Q: What does ML-r2SCAN+rVV10 give for Ni5Te14IrRh (C2/m)?
A: The states at the Fermi level is 0.411 per eV per atom.

Q: What does ML-DFT (r2SCAN) give for SrSc3Se4 (P4/mmm)?
A: The states at the Fermi level is 0.510 per eV per atom.

Task: estimate the ML-DFT (r2SCAN) result for Zn2Rh4TiMg (P4/mmm).
Answer: states at the Fermi level 0.396 per eV per atom

Q: What does ML-DFT (r2SCAN) give for Co5Th12Se (P-1)?
A: The states at the Fermi level is 0.98 per eV per atom.

Task: estimate the ML-DFT (r2SCAN) result for CoIr3Pt2Rh6 (R3m).
Answer: states at the Fermi level 1.19 per eV per atom

Task: estimate the ML-DFT (r2SCAN) result for Rh4Ca3Si2 (C2/m).
Answer: states at the Fermi level 0.440 per eV per atom

Task: estimate the ML-DFT (r2SCAN) result for Ba2BiP3Pd8 (P1).
Answer: states at the Fermi level 0.450 per eV per atom

Q: What does ML-DFT (r2SCAN) give for Zn2Ir2CoMnTa2 (P-4m2)?
A: The states at the Fermi level is 0.326 per eV per atom.

Task: estimate the ML-DFT (r2SCAN) result for SrLi2CoBMo8N11 (R3m).
Answer: states at the Fermi level 0.216 per eV per atom

Task: estimate the ML-DFT (r2SCAN) result for CuPt2Mn4 (P4/mmm).
Answer: states at the Fermi level 0.300 per eV per atom

Task: estimate the ML-DFT (r2SCAN) result for HfMgAsN (P-6m2).
Answer: states at the Fermi level 0.093 per eV per atom

Q: What does ML-DFT (r2SCAN) give for Al2Pd8Se (C2/m)?
A: The states at the Fermi level is 0.388 per eV per atom.

Task: estimate the ML-DFT (r2SCAN) result for IrNi5 (P-62m).
Answer: states at the Fermi level 1.27 per eV per atom

Task: estimate the ML-DFT (r2SCAN) result for Y7Ni4P2Se4 (Pmmm).
Answer: states at the Fermi level 0.397 per eV per atom

Q: What does ML-DFT (r2SCAN) give for La2Zn3GaTi4 (P-4m2)?
A: The states at the Fermi level is 0.595 per eV per atom.

Q: What does ML-DFT (r2SCAN) give for Zn4Au2Sn (P-1)?
A: The states at the Fermi level is 0.274 per eV per atom.

Task: estimate the ML-r2SCAN+rVV10 result for InNiSn2 (Cm).
Answer: states at the Fermi level 0.367 per eV per atom

Task: estimate the ML-DFT (r2SCAN) result for Zn3La (Cm).
Answer: states at the Fermi level 0.546 per eV per atom

Q: What does ML-DFT (r2SCAN) give for CaLa9Sn2P3Pd9 (Cm)?
A: The states at the Fermi level is 0.373 per eV per atom.

Q: What does ML-DFT (r2SCAN) give for S2Pd5Au5 (C2/m)?
A: The states at the Fermi level is 0.459 per eV per atom.

Task: estimate the ML-DFT (r2SCAN) result for Rh5Zn9Al2Ba10 (Fddd).
Answer: states at the Fermi level 0.620 per eV per atom

Q: What does ML-DFT (r2SCAN) give for Hf3TaFe2 (P4/mmm)?
A: The states at the Fermi level is 0.609 per eV per atom.

Q: What does ML-DFT (r2SCAN) give for Pt5CoSc6 (Cmmm)?
A: The states at the Fermi level is 0.465 per eV per atom.

Q: What does ML-DFT (r2SCAN) give for TaZr4SbC2S4 (Amm2)?
A: The states at the Fermi level is 0.236 per eV per atom.